Estimates for ideal, clean interfaces

{"formula": "Hf3Al3C5 (0001) [P63/mmc]/Ba2TiSi2O8 (100) [P4bm]", "xc": "surrogate r2SCAN+rVV10", "remark": "this method failed a lab check: work of separation", "work of separation [J/m2]": 1.43}
{"formula": "Pm-3n Mo3Si(100) on P-43m Cu3VSe4(100)", "xc": "surrogate r2SCAN+rVV10", "remark": "this method failed a lab check: work of separation", "work of separation [J/m2]": 1.84}
{"formula": "LaSb (100) [Fm-3m]/SrTiO3 (110) [Pm-3m]", "xc": "surrogate r2SCAN+rVV10", "remark": "this method failed a lab check: work of separation", "work of separation [J/m2]": 1.04}
{"formula": "Ti2N (210) [P42/mnm]/BaPdS2 (110) [Cmcm]", "xc": "surrogate r2SCAN+rVV10", "remark": "this method failed a lab check: work of separation", "work of separation [J/m2]": 2.55}
{"formula": "P63/mmc Co(10-11) on Fd-3m LaNi2(110)", "xc": "surrogate r2SCAN+rVV10", "work of separation [J/m2]": 3.3}
{"formula": "As2Se3 (010) [P21/c]/LuNiSb (110) [F-43m]", "xc": "surrogate r2SCAN+rVV10", "work of separation [J/m2]": 1.27}
{"formula": "P63/mmc Zr2N2S(0001) on Fm-3m Cs2GeF6(111)", "xc": "surrogate r2SCAN+rVV10", "work of separation [J/m2]": 0.31}
{"formula": "Pmc21 AlGaN2(100) [wurtzite (11-20)] on Pm-3m SrTiO3(110)", "xc": "surrogate r2SCAN+rVV10", "work of separation [J/m2]": 2.1}
{"formula": "Ru5Si3 (010) [Pbam]/Na3AgO2 (110) [Ibam]", "xc": "surrogate r2SCAN+rVV10", "remark": "this method failed a lab check: work of separation", "work of separation [J/m2]": 1.89}
{"formula": "ZrO2 (100) [P42/nmc]/BaAl2O4 (0001) [P6322]", "xc": "surrogate r2SCAN+rVV10", "work of separation [J/m2]": 2.08}
{"formula": "WN (10-10) [P-6m2]/TlF (100) [Pbcm]", "xc": "surrogate r2SCAN+rVV10", "remark": "this method failed a lab check: work of separation", "work of separation [J/m2]": 0.48}
{"formula": "LiRhO2 (10-14) [R-3m]/InGaO3 (11-20) [P63/mmc]", "xc": "surrogate r2SCAN+rVV10", "work of separation [J/m2]": 1.72}
{"formula": "CsAu (110) [Pm-3m]/Cu2HgSiTe4 (110) [I-42m]", "xc": "surrogate r2SCAN+rVV10", "work of separation [J/m2]": 0.67}
{"formula": "NaO (10-10) [P-62m]/NaScO2 (10-14) [R-3m]", "xc": "surrogate r2SCAN+rVV10", "work of separation [J/m2]": 1}
{"formula": "Im-3m Ta(110) on I4/mcm Zr2Ni(211)", "xc": "surrogate r2SCAN+rVV10", "work of separation [J/m2]": 4.21}
{"formula": "Al (001) on YAlO3 (010) (orthorhombic perovskite type)", "xc": "surrogate r2SCAN+rVV10", "remark": "this method failed a lab check: a work of adhesion's change between two substrates", "work of separation [J/m2]": 2.3}
{"formula": "Pt3Te4 (0001) [R-3m]/YSi2 (11-20) [P6/mmm]", "xc": "surrogate r2SCAN+rVV10", "work of separation [J/m2]": 0.8}
{"formula": "Tl2O (0001) [R-3m]/TiS2 (0001) [P-3m1]", "xc": "surrogate r2SCAN+rVV10", "work of separation [J/m2]": 0.42}
{"formula": "ErMg (100) [Pm-3m]/MoN (10-10) [P63mc]", "xc": "surrogate r2SCAN+rVV10", "work of separation [J/m2]": 3.81}
{"formula": "LaGa2 (10-11) [P6/mmm]/SrF2 (110) [Fm-3m]", "xc": "surrogate r2SCAN+rVV10", "remark": "this method failed a lab check: work of separation", "work of separation [J/m2]": 0.69}
{"formula": "NiAl (110) [Pm-3m]/SrZn2As2 (10-11) [P-3m1]", "xc": "surrogate r2SCAN+rVV10", "remark": "this method failed a lab check: work of separation", "work of separation [J/m2]": 1.06}
{"formula": "TaIr3 (100) [Pm-3m]/Ta2GaC (0001) [P63/mmc]", "xc": "surrogate r2SCAN+rVV10", "work of separation [J/m2]": 6.81}
{"formula": "CoPt (001) [P4/mmm]/MgPd (111) [Pm-3m]", "xc": "surrogate r2SCAN+rVV10", "work of separation [J/m2]": 3.25}
{"formula": "P63/mmc Ti3AlC2(0001) on Pm-3m TlCl(100)", "xc": "surrogate r2SCAN+rVV10", "remark": "this method failed a lab check: work of separation", "work of separation [J/m2]": 1.04}